These calculated values have been blurred a little, so none is exact.

Using approximate DFT-r2SCAN, we find that the Q_d for Zn migration by the vacancy mechanism in Pt (Fm-3m, fcc, on Pt's site, paired with a vacancy of Pt) is about 1.96 eV.
We consider S_Si at the a-Ti₀.₅₀(Si,Ge)0.50/Si₀.₅Ge₀.₅ interface (wide sample 3, layer 4, site 3, nearest neighbors: 2 Ge, 2 Si), for which the approximate HSE06 (VASP, unrelaxed) Φ_Bn shift is -0.67 eV.
In approximate r2SCAN+rVV10 with HSE06 band edges, the VBO (K₃As relative to SnS) associated with P63/mmc K3As(10-10) on Pnma SnS(100) is about 0.3 eV.
For Sb in place of As at the interface of Al0.25Ga0.75As on GaAs(001) (1.56×10¹⁴ per cm²), approximate DFT-r2SCAN gives the relative energy (As site in bulk-like Al₀.₂₅Ga₀.₇₅As vs. main interface site) as about 0.0 eV.
Applied to migration of the nitrogen interstitial in monoclinic HfO₂ (P2₁/c, monoclinic, charge state -3) (remark: The r2SCAN search in 96 sites also met a path whose top is at only about 1.3 eV), approximate DFT-HSE06 gives the E_m in the (1 0 0) plane as 2.3 eV.
The E(impurity at interface) − E(impurity in bulk Si) for H as an interstitial at the interface of Ge on Si(001) (1.69×10¹⁴ per cm²), according to approximate DFT-HSE06, is about 0.00 eV.
System: tetragonal Ba₂ZrO₄ (110)/monoclinic Ta₂O₅ (100); functional: approximate r2SCAN+rVV10 with HSE06 band edges; CBO (Ba₂ZrO₄ relative to Ta₂O₅): about 0.71 eV.
